Ba2RhInO6 [Cm]
functional: ML-r2SCAN+U
spectral reflectance R(λ) at 650 nm: 23 %